## orthorhombic Zn2Ag9Ba3 in Immm
ML-r²SCAN results
plasmonic quality −ε1/ε2 at 633 nm: 0.8

## La2FePt in Fm-3m
ML-r²SCAN results
plasmonic quality −ε1/ε2 at 633 nm: 0.2